- monoclinic N₈H₈OGe₂ (space group P2₁): ML-r2SCAN+rVV10 shifted to the HSE06 gap theoretical maximum power conversion efficiency of a 0.5 μm thick solar cell from direct absorption 0.0 %
- monoclinic HgCd₂AsI₃ (space group Pm): ML-r2SCAN+rVV10 shifted to the HSE06 gap RI at 589 nm (along c) 2.71
- tetragonal intermetallic ZnAl₈ (space group I4/mmm): ML-r²SCAN unscreened free-electron (Drude) plasma energy 10.22 eV
- hexagonal CaCu₄Ge (calcium copper germanide) (space group P-6m2): ML-r²SCAN cohesion energy 3.80 eV per atom
- rhombohedral MnMg₂ZrO₆ (manganese magnesium zirconium oxide) (space group R3): ML-HSE06 below-gap reflectance 0.134
- triclinic C₁₈H₂₂Cl₄Hg₂Te₂ (space group P-1): ML-r2SCAN+SOC k-linear spin-splitting coefficient of the valence band 0.0000 eV Å
- monoclinic DyScAs₂ (dysprosium scandium arsenide) (space group P2₁/m): ML-r²SCAN stiffness matrix element C66 56.3 GPa
- rhombohedral intermetallic Ni₄Co₃Rh (space group R-3m): ML-r²SCAN hydrostatic bulk modulus 222 GPa
- tetragonal NC₄In₅ (space group P4/mmm): ML-r²SCAN stiffness matrix element C13 41 GPa
- CsTaTeO6 (space group Imma): ML-r²SCAN bandgap (r2SCAN, SOC not included) 3.14 eV
- orthorhombic ZnScInSe₃ (zinc scandium indium selenide) (space group Cmcm): ML-r2SCAN+rVV10 vibrational free energy at 50 K 22.4 meV per atom
- Hg₀.₃₇₅Cd₀.₁₂₅Mg₀.₅S/Al₀.₆₈₇₅Ga₀.₃₁₂₅As heterojunction (substrate: GaAs₀.₅P₀.₅(001)): ML-HSE06+SOC predicted Eg(first layer) 2.13 eV
- tetragonal intermetallic Sc₃YGa₁₂ (space group P4/mmm): ML-r²SCAN CIELAB lightness L* 87.3
- tetragonal Sr₂IrC (strontium iridium carbide) (space group I-42d): ML-r²SCAN energy of the lowest plasmon mode 8.0 eV
- Mo2MgIrO6 (space group Pna21): ML-r2SCAN+U shifted to the HSE06 gap photon energy at which the direct absorption coefficient reaches 1 μm⁻¹ 1.70 eV
- orthorhombic CsUCrO₆ (cesium uranium chromium oxide) (space group Imma): ML-r2SCAN+U mean atomic volume 16.0 Å3/atom
- tetragonal intermetallic MgHfAg (space group I4mm): ML-r²SCAN mean atomic volume 19.8 Å3/atom
- rhombohedral PbCu₂RuO₆ (lead copper ruthenium oxide) (space group R3): ML-r²SCAN vibrational free energy at 1000 K -253 meV per atom
- AuGe (space group P21/c): ML-r²SCAN magnetic moment per atom 0.000 μB per atom
- La5CdSi2 (space group I4/mcm): ML-r²SCAN magnetic moment per atom 0.077 μB per atom
- tetragonal Rb₄K₈Si₂GeS₁₂ (space group P4₂/nmc): ML-r2SCAN+rVV10 hole density-of-states effective mass 9.0 m_e
- tetragonal intermetallic CsEuBi (space group P4/nmm): ML-r2SCAN+rVV10 shifted to the HSE06 gap predicted optical absorption onset relative to Eg 0.098 eV
- hexagonal TaRa₃N₃Cl₂ (space group P6₃cm): ML-r²SCAN ΔE(VB1–VB2) 0.036 eV
- Ta2MnFe3 (space group P63/mmc): ML-r²SCAN ρ × λ (worst axis) 23.7 ×10⁻¹⁶ Ω m²